Estimates, from a fitted model

# ML-estimated thermal conductivity [W m⁻¹ K⁻¹]; ML-estimated formation enthalpy [eV/atom]; ML-estimated shear modulus [GPa]
In0.75Sc0.25F3, 2.70 -3.13 28
Sr2PBr, 2.04 -1.82 22
Co0.97Fe0.02Mg0.0045Ba0.0005CO3, 5.00 -1.51 56
KMn, 7.2 0.15 5.5
Zn3P6Sn6As2, 2.53 -0.24 34
RbCl0.98Pd0.02, 2.31 -2.18 7.4
MgSbSe3, 1.07 -0.67 18
Al2Fe, 9.2 -0.30 90
rhombohedral As4BaO11 (R3, rhombohedral), 2.72 -1.76 37
RbMn0.99Co0.01Bi, 2.23 -0.31 13
Na3.12P0.25V0.75O4, 1.97 -2.31 26
Sc0.96Pr1.04Si2O7, 2.99 -3.55 63
Y3In5O12, 7.3 -2.70 67
Cd0.06Mn0.94Te, 1.86 -0.54 19
In0.76Ga0.24Sb, 6.1 -0.15 24
NaHoTi2O6, 1.96 -3.33 100
Na2Zn3Si2Se8, 1.09 -0.88 15
Mg2LiInO4, 6.1 -2.54 80
MnSiNi2, 27.5 -0.44 49
Yb2Er2Lu2Si5.88Ge0.12O21, 4.20 -3.52 69
CdGePAs, 4.43 -0.15 32
Mn4ErN3O10, 1.82 -1.57 31
TlAsFeF10, 1.09 -2.23 10
KAg9S5, 0.290 -0.26 14
Mn5Si0.11B2P0.89, 11.8 -0.46 120
La3Sc7O15, 4.31 -3.90 80
Lu3Co3Sb4, 3.51 -0.68 53
CoZr2S4, 2.41 -1.52 44
Na3BAs2, 2.24 -0.35 11
tetragonal Ti0.08Zr0.92GeO4 (I4_1/a, tetragonal), 6.6 -2.86 100
PtS0.9O0.1, 10.9 -0.39 37
Ba0.47Sr0.53F2, 3.55 -4.20 29